These calculated values have been blurred a little, so none is exact

* wurtzite AlN, vacancy left by a missing Al atom adjacent to the N monovacancy: approximate HSE06 (remark: v_Al can rearrange into a lower defect) pair binding energy at total charge +2 2.65 eV
* α-quartz SiO2, As occupying one Si site directly beside O at an interstitial site: approximate HSE06 binding energy of the neutral pair 2.3 eV
* 4H-SiC [P63mc], Cl on the C sublattice in the first coordination shell of As substituting for Si: approximate HSE06 energy gain upon As_Si(+1) + Cl_C(-1) + e⁻ → As_Si–Cl_C(-1) 1.57 eV
* HfO2 [Pca21], one Y atom in place of a host Hf atom and the La_Hf substitutional defect on neighbouring sites: approximate HSE06 complex binding energy with E_F at mid-gap -0.07 eV
* cubic In2O3, Ga on In's site next to Zr on In's site: approximate HSE06 pair binding energy for a Fermi level at the host's own trapped hole's level 0.04 eV
* bulk hexagonal BN, boron atom occupying a nitrogen site paired with a beryllium atom occupying a boron site: approximate HSE06 binding energy of the -1 complex 0.35 eV
* baddeleyite (ZrO2), C replacing an O atom next to substitutional Ca on the Zr sublattice: approximate HSE06 equilibrium binding energy at mid-gap 2.89 eV
* cubic BAs, Si substituting for B with an empty B lattice site as its nearest neighbour: approximate HSE06 binding energy of the +1 complex 0.31 eV
* β-Si3N4, V_N defect adjacent to C at a site normally held by Si: approximate HSE06 (remark: C_Si–v_N can rearrange into a lower defect) binding energy (positive if they attract) (C_Si(0) + v_N(+1) → C_Si–v_N(+1)) 2.29 eV
* wurtzite GaN, complex of Be in place of one Ga atom and Zn in place of one Ga atom: approximate HSE06 binding energy (positive if they attract) (between neutral defects) 0.01 eV
* rock-salt MgO, nearest-neighbour pair of Na substituting for Mg and Li substituting for Mg: approximate HSE06 binding energy for E_F pinned at the valence band's top 0.81 eV
* corundum (Al2O3), 1NN complex of one Ti atom in place of a host Al atom with C on the O sublattice: approximate HSE06 pair binding energy (C_O(+2) + Ti_Al(+1) → C_O–Ti_Al(+3)) -0.21 eV
* CuAu-I ordered InGaAs2 [P-4m2], complex of substitutional Zn on the Ga site and substitutional Si on the Ga site at nearest-neighbour separation, an ordered alloy: approximate HSE06 neutral-state association energy 0.42 eV
* InGaZnO4 [P2/m], complex of N replacing an O atom and a vacancy on the O site, an ordered alloy: approximate HSE06 charge-conserving binding energy for N_O(0) + v_O(+2) → N_O–v_O(+2) -0.07 eV
* cubic InP [F-43m], O occupying one P site directly beside the V_In defect: approximate HSE06 (remark: O_P–v_In(+2) can rearrange into a lower defect; O_P–v_In can rearrange into a lower defect; the host may rearrange around O_P–v_In(+2); v_In(0) can rearrange into a lower defect; the host may rearrange around v_In(0); v_In can rearrange into a lower defect) binding energy (positive if they attract) (O_P(+1) + v_In(0) + h⁺ → O_P–v_In(+2)) 1.08 eV
* A-type La2O3, interstitial O next to interstitial O: approximate HSE06 (remark: the host may rearrange around O_i(+2)) binding energy of the pair in charge state +2 -0.24 eV
* 2H-MoS2 [P63/mmc], N_S-W_Mo complex: approximate HSE06 Fermi-level-dependent binding energy at mid-gap 0.22 eV
* anatase TiO2 [I41/amd], F on the O site beside Al substituting for Ti: approximate HSE06 fixed-charge binding energy (q = 0) 0.74 eV